Approximate values: calculated results with some random noise added.

For the electron barrier from the lower sheet into the upper for the 2D heterostructure WS2/ZrSe3, the approximate r²SCAN+rVV10 with HSE06 band edges value is about 1.02 eV.
Within the approximate r²SCAN+rVV10 with HSE06 band edges approximation, the electron barrier from the lower sheet into the upper for the 2D heterostructure WSSe/PtSTe takes the value about 0.3 eV.
Checked the approximate r²SCAN+rVV10 with HSE06 band edges electron barrier from the lower sheet into the upper for the 2D heterostructure PdSe2/TiNBr (remark: unreliable, as it has next to no gap) and got 1.56 eV.
For reference, the approximate r²SCAN+rVV10 with HSE06 band edges electron barrier from the lower sheet into the upper for the 2D heterostructure Ca(OH)2/GeSe is 1.95 eV.
According to approximate r²SCAN+rVV10 with HSE06 band edges, the electron barrier from the lower sheet into the upper for the 2D heterostructure phosphorene/WS2 equals about 0.18 eV.
Evaluating the electron barrier from the lower sheet into the upper for the 2D heterostructure Bi2Te2Se/GaTe with approximate r²SCAN+rVV10 with HSE06 band edges gives about -1.2 eV.
Next is the 2D heterostructure Ca(OH)2/MoxW1−xTe2 (x = 0.25), where approximate r²SCAN+rVV10 with HSE06 band edges puts the electron barrier from the lower sheet into the upper at about 1.94 eV.
For the electron barrier from the lower sheet into the upper for the 2D heterostructure MoTeS/phosphorene, the approximate r²SCAN+rVV10 with HSE06 band edges value is -1.14 eV.
According to approximate r²SCAN+rVV10 with HSE06 band edges, the electron barrier from the lower sheet into the upper for the 2D heterostructure SnS/BiClTe equals about 1.59 eV.
Approximate r²SCAN+rVV10 with HSE06 band edges puts the electron barrier from the lower sheet into the upper for the 2D heterostructure PtTe2/MoSe2 at -0.14 eV.
For the 2D heterostructure TeO2/GaS, the approximate r²SCAN+rVV10 with HSE06 band edges electron barrier from the lower sheet into the upper is about 0.81 eV.
